Estimates, from a fitted model

# ML-estimated Debye temperature [K]; ML-estimated shear modulus G [GPa]; ML-estimated volume per atom [Å³]; ML-estimated bulk modulus [GPa]; ML-estimated heat of formation [eV/atom]
La3Si2S7I3: 212, 17, 27.8, 36.7, -1.68
VGeSe3: 226, 22, 22.0, 43.1, -0.63
Ir2Ni7O9Si: 463, 79, 10.03, 204, -1.34
BiH9C4N4: 260, 10, 10.69, 15.1, 0.07
ZnCuBi: 191, 23, 20.1, 65, -0.02
Ce(GaAs)2: 274, 42, 22.9, 73, -0.83
Ba2La2NiTe2O12: 381, 56, 13.81, 111, -2.49
BaAs12Os4: 343, 79, 18.64, 142, -0.39
LuIr3C2: 287, 90, 13.16, 245, -0.32
EuGeP (P4/nmm): 273, 37, 23.8, 52, -0.93
Ba2C9Sn6: 283, 45, 18.25, 75, 0.15
Pb1.82Bi0.18Pd: 158, 21, 23.5, 76, -0.26
AlSbNi: 356, 53, 17.49, 104, -0.44
HC9Br2N2Cl5F2: 175, 4.2, 17.10, 9.1, -0.09
Ca4Bi3: 173, 18, 31.9, 40.0, -0.96
SmNiP (P6_3/mmc): 338, 57, 17.63, 117, -1.25
La2Ru5C4: 369, 80, 14.38, 190, -0.28
Mn2Cu2SbAs2: 238, 30, 17.81, 66, -0.18
AgSb3O5: 213, 16, 16.54, 36.7, -1.24
Be3Cu4InTb: 362, 57, 13.66, 107, -0.22
Zn(PSe3)2 (P4_2/mnm): 159, 8, 26.2, 18.8, -0.28
TaSe1.64S0.36 (P63/mmc): 200, 28, 21.5, 49.2, -0.97
Nb5Sn2Sb0.04Al0.96: 340, 77, 18.31, 159, -0.31
Ca4Ge4Co: 338, 36, 23.0, 60, -0.64